crystalline Cd₃WN₄ on top of ZrO₂ was studied in ML-DFT-r2SCAN (remark: a learned potential made the glass), where its rigid work of separation equals 1.77 J m-2.